{"formula": "Gd3TeO7", "sg": "P2_12_12_1", "case": "at 300 K", "xc": "ML-r2SCAN+U", "mode-heat-capacity-weighted average anharmonic linewidth as a percentage of frequency": 3.22}
{"formula": "Ba7SnN6", "sg": "Ibam", "case": "at 300 K", "xc": "ML-DFT (r2SCAN)", "mode-heat-capacity-weighted average anharmonic linewidth as a percentage of frequency": 6.54}
{"formula": "PdCs2Cl4", "sg": "P4/mmm", "case": "at 300 K", "xc": "ML-r2SCAN+rVV10", "mode-heat-capacity-weighted average anharmonic linewidth as a percentage of frequency": 5.69}
{"formula": "YGe3N5", "sg": "P2_12_12_1", "case": "at 300 K", "xc": "ML-DFT (r2SCAN)", "mode-heat-capacity-weighted average anharmonic linewidth as a percentage of frequency": 1.66}
{"formula": "TlNiAsO4", "sg": "C2/c", "case": "at 300 K", "xc": "ML-DFT (r2SCAN)", "mode-heat-capacity-weighted average anharmonic linewidth as a percentage of frequency": 5.11}
{"formula": "YFe7O12", "sg": "I2_12_12_1", "case": "at 300 K", "xc": "ML-DFT (r2SCAN)", "mode-heat-capacity-weighted average anharmonic linewidth as a percentage of frequency": 1.98}
{"formula": "CeO2", "sg": "I4_1/a", "case": "at 300 K", "xc": "ML-DFT (r2SCAN)", "mode-heat-capacity-weighted average anharmonic linewidth as a percentage of frequency": 2.42}
{"formula": "ZrCa2Se4", "sg": "Pbam", "case": "at 300 K", "xc": "ML-r2SCAN+rVV10", "mode-heat-capacity-weighted average anharmonic linewidth as a percentage of frequency": 4.37}
{"formula": "Na2PdC2", "sg": "P-3m1", "case": "at 300 K", "xc": "ML-DFT (r2SCAN)", "mode-heat-capacity-weighted average anharmonic linewidth as a percentage of frequency": 4.59}
{"formula": "GaBe4Sr2S7", "sg": "Immm", "case": "at 300 K", "xc": "ML-DFT (r2SCAN)", "mode-heat-capacity-weighted average anharmonic linewidth as a percentage of frequency": 2.61}
{"formula": "Sr4Sb2O", "sg": "I-42d", "case": "at 300 K", "xc": "ML-r2SCAN+rVV10", "mode-heat-capacity-weighted average anharmonic linewidth as a percentage of frequency": 2.89}
{"formula": "Mg2BaAs2", "sg": "P-3m1", "case": "at 300 K", "xc": "ML-DFT (r2SCAN)", "mode-heat-capacity-weighted average anharmonic linewidth as a percentage of frequency": 0.88}
{"formula": "Cu2GeI4", "sg": "P-3m1", "case": "at 300 K", "xc": "ML-DFT (r2SCAN)", "mode-heat-capacity-weighted average anharmonic linewidth as a percentage of frequency": 6.55}
{"formula": "orthorhombic CrLaO3", "case": "at 300 K", "xc": "ML-r2SCAN+U", "mode-heat-capacity-weighted average anharmonic linewidth as a percentage of frequency": 1.89}
{"formula": "CrAsO3", "sg": "Pnma", "case": "at 300 K", "xc": "ML-r2SCAN+rVV10", "mode-heat-capacity-weighted average anharmonic linewidth as a percentage of frequency": 1.64}
{"formula": "Sr8Fe2Ru2S13", "sg": "C2/m", "case": "at 300 K", "xc": "ML-r2SCAN+U", "mode-heat-capacity-weighted average anharmonic linewidth as a percentage of frequency": 2.76}
{"formula": "TiInBa2P5", "sg": "Cmc2_1", "case": "at 300 K", "xc": "ML-r2SCAN+rVV10", "mode-heat-capacity-weighted average anharmonic linewidth as a percentage of frequency": 1.76}
{"formula": "Ir2Co4InMg2O14", "sg": "Cc", "case": "at 300 K", "xc": "ML-r2SCAN+U", "mode-heat-capacity-weighted average anharmonic linewidth as a percentage of frequency": 1.29}
{"formula": "Ga3AgAs2Te2", "sg": "P-4m2", "case": "at 300 K", "xc": "ML-r2SCAN+rVV10", "mode-heat-capacity-weighted average anharmonic linewidth as a percentage of frequency": 2.35}
{"formula": "TiMn2O6", "sg": "P-31m", "case": "at 300 K", "xc": "ML-r2SCAN+U", "mode-heat-capacity-weighted average anharmonic linewidth as a percentage of frequency": 1.33}
{"formula": "Ba3P4O13", "sg": "P-1", "case": "at 300 K", "xc": "ML-DFT (r2SCAN)", "mode-heat-capacity-weighted average anharmonic linewidth as a percentage of frequency": 5.87}
{"formula": "ScAgSi3O8", "sg": "P-1", "case": "at 300 K", "xc": "ML-DFT (r2SCAN)", "mode-heat-capacity-weighted average anharmonic linewidth as a percentage of frequency": 4.30}
{"formula": "MoDyO4Br", "sg": "C2/m", "case": "at 300 K", "xc": "ML-DFT (r2SCAN)", "mode-heat-capacity-weighted average anharmonic linewidth as a percentage of frequency": 5.13}
{"formula": "Ge2Si", "sg": "C2/m", "case": "at 300 K", "xc": "ML-DFT (r2SCAN)", "mode-heat-capacity-weighted average anharmonic linewidth as a percentage of frequency": 0.41}